Th5MgMn12Ga2Cu (R3m, no. 160) by ML-DFT-r2SCAN -> hydrostatic bulk modulus 67 GPa
Hf6H9N15O4 (P-1, no. 2) by ML-r2SCAN + SOC -> r2SCAN gap with the coupling 2.77 eV